Wherever a method is named below, the value is a machine-learned estimate of what it would give, not a calculation or measurement. Some random noise has been added.

Next is ruthenium at an interstitial site at the plane of contact between CuS2 and Si (110) (remark: an idealized interface), where ML-r²SCAN puts the segregation energy (dopant energy at the best interface site minus that inside the semiconductor) at -0.7 eV.
In the case of a single vanadium interstitial at an interface site in the RhSn2/Si (111) stack (remark: an idealized interface), the segregation energy (minimum dopant energy over interface sites minus its energy within the semiconductor) from ML-r²SCAN is about -1.4 eV.
The ML-r²SCAN data give the dopant segregation energy (positive if the dopant prefers the semiconductor interior to every interface site) for the CuS2/Si (110) heterointerface hosting the tin-on-Si substitution (remark: an idealized interface) as about -0.1 eV.
Estimated interface segregation energy (lowest-energy interface site minus semiconductor bulk site) for the amorphous Ta0.7Ga0.3O2.2/Si (100) interface with the Mo_i defect (remark: an idealized interface; a learned potential made the glass) (ML-r²SCAN): -0.38 eV.
Q: What is the ML-r²SCAN segregation energy (final minus initial energy as the dopant leaves the semiconductor interior for the best interface site) for magnesium substituting for Si at the Si (100) face beneath a layer of Sb (arsenic type) (remark: an idealized interface)? A: -2.1 eV.
For reference, the ML-r²SCAN interface segregation energy (referenced to the dopant inside the semiconductor, negative if the best interface site attracts it) for one fluorine atom in an interstitial position placed at the V3Ge (relaxed from COD 1538974)-on-SiGe (100) interface (remark: an idealized interface) is about -0.8 eV.
With exchange and correlation described by ML-r²SCAN, the interface segregation energy (lowest-energy interface site minus semiconductor bulk site) for an extra gold atom between lattice sites at the interface between NiGe and Si (110) (remark: an idealized interface) is -2.0 eV.
The ML-r²SCAN result for the solute segregation energy (energy with the dopant at its preferred interface site less that with it in the semiconductor) of the amorphous ZrN0.19O1.71/SiGe3 (001) heterointerface hosting indium substituting for Si (remark: an idealized interface; a learned potential made the glass) is -0.38 eV.
For a system consisting of an extra sulfur atom between lattice sites at the interface of Si (100) with an overlayer of AuCu3 (remark: an idealized interface), the ML-r²SCAN segregation energy (negative when the best interface site is more stable than a site inside the semiconductor) is -0.4 eV.
For tin on a host lattice site at the boundary between Si (100) and a film of amorphous In0.8Nb0.2O1.7 (remark: an idealized interface; a learned potential made the glass), we find the ML-r²SCAN segregation energy (minimum dopant energy over interface sites minus its energy within the semiconductor) to be about 0.2 eV.
For a system consisting of an interstitial cobalt atom at the interface of Ge (111) with an overlayer of NbNi3 (relaxed from COD 1522733) (remark: an idealized interface), the ML-r²SCAN dopant segregation energy (positive if the dopant prefers the semiconductor interior to every interface site) is -2.1 eV.
Turning to the tellurium-on-Si substitution placed at the amorphous B0.9Hf0.1O1.55-on-Si (100) interface (remark: an idealized interface; a learned potential made the glass), the ML-r²SCAN segregation energy (minimum dopant energy over interface sites minus its energy within the semiconductor) amounts to -0.6 eV.
